Surrogate-model predictions

Cd on Al's site next to Na on La's site in rhombohedral LaAlO3 (space group R-3c) was studied in ML-predicted HSE06, where its pair binding energy (> 0 is attractive) for Cd_Al⁺¹ + Na_La⁰ -> (Cd_Al–Na_La)⁺¹ equals 0.74 eV.
A defect pair of an As atom occupying a B lattice site and a C atom occupying a B lattice site (As_B–C_B) in h-boron nitride (space group P6₃/mmc) was studied in ML-estimated HSE06, where its pair binding energy (> 0 is attractive) for As_B⁰ + C_B⁻¹ -> (As_B–C_B)⁻¹ equals 1.25 eV.
Within ML-estimated HSE06, Al on Ca's site next to Se on F's site in CaF2 (space group Fm-3m) is found to have a pair binding energy (> 0 is attractive) for Al_Ca⁺¹ + Se_F⁺³ -> (Al_Ca–Se_F)⁺⁴ of 0.18 eV.
A defect pair of an As-on-Ga antisite defect and a Ge atom occupying a Ga lattice site (As_Ga–Ge_Ga) in cubic gallium monoarsenide was studied in surrogate HSE06, where its pair binding energy (> 0 is attractive) for As_Ga⁺² + Ge_Ga⁺¹ -> (As_Ga–Ge_Ga)⁺³ equals -0.57 eV.
Within estimated HSE06, a defect pair of an As atom occupying an O lattice site and a N atom occupying an O lattice site (As_O–N_O) in cubic yttrium sesquioxide is found to have a pair binding energy (> 0 is attractive) for As_O⁺¹ + N_O⁰ -> (As_O–N_O)⁺¹ of 2.04 eV.
Within ML-estimated HSE06, a defect pair of a Cl atom occupying an O lattice site and a F atom occupying an O lattice site (Cl_O–F_O) in theta-aluminum(III) oxide (space group C2/m) (remark: shallow levels aren't counted) is found to have an ε(+2/0) − Ev of 5.24 eV.
Within ML-predicted HSE06, N on O's site next to interstitial Mn in beta-Ga2O3 (space group C2/m) is found to have a pair binding energy (> 0 is attractive) for N_O⁰ + Mnᵢ⁺² -> (N_O–Mnᵢ)⁺² of 1.09 eV.
Ti on Ga's site next to W on Ga's site in wurtzite GaN (space group P63mc) was studied in estimated HSE06, where its pair binding energy (> 0 is attractive) for Ti_Ga⁺¹ + W_Ga⁺³ -> (Ti_Ga–W_Ga)⁺⁴ equals -1.35 eV.
Within estimated HSE06, a defect pair of a Na atom occupying a Zr lattice site and a Sr atom occupying a Zr lattice site (Na_Zr–Sr_Zr) in m-zirconium(IV) oxide (remark: shallow levels aren't counted) is found to have an ε(−3/−5) − Ev of 2.44 eV.
Within ML-HSE06, Feᵢ diffusion in zinc-blende ZnTe (q = +1) is found to have a migration barrier of 0.41 eV.
A defect pair of a Ga atom occupying a Zn lattice site and a Te atom occupying an O lattice site (Ga_Zn–Te_O) in wurtzite zinc monoxide (space group P6₃mc) was studied in ML-estimated HSE06, where its pair binding energy (> 0 is attractive) for Ga_Zn⁺¹ + Te_O⁰ -> (Ga_Zn–Te_O)⁺¹ equals 0.05 eV.
Within ML-HSE06, a defect pair of a Cl atom occupying a C lattice site and a vanadium atom occupying a Si lattice site in 3C-carborundum (space group F-43m) (remark: shallow levels aren't counted) is found to have an ε(+1/0) − Ev of 2.22 eV.
Within surrogate HSE06, a defect pair of a Ca atom occupying a Si lattice site and a N-site vacancy (Ca_Si–V_N) in β-trisilicon tetranitride is found to have a pair binding energy (> 0 is attractive) for neutral defects of 4.94 eV.
Within estimated HSE06, a defect pair of N in an interstitial position and the O self-interstitial (Nᵢ–Oᵢ) in α-quartz silicon(IV) oxide (remark: shallow levels aren't counted) is found to have an Ec − ε(−1/−3) of 1.57 eV.
A defect pair of a Ge vacancy and Cl in an interstitial position (V_Ge–Clᵢ) in germanium-I was studied in ML-HSE06, where its pair binding energy (> 0 is attractive) for V_Ge⁻³ + Clᵢ⁺¹ -> (V_Ge–Clᵢ)⁻² equals 2.23 eV.
A defect pair of a Cu atom occupying a Zr lattice site and a Sc atom occupying a Hf lattice site (Cu_Zr–Sc_Hf) in ordered Hf₀.₅Zr₀.₅O₂ (space group Pc) (chemically ordered alloy) was studied in ML-predicted HSE06, where its pair binding energy (> 0 is attractive) for Cu_Zr⁰ + Sc_Hf⁻¹ -> (Cu_Zr–Sc_Hf)⁻¹ equals 0.58 eV.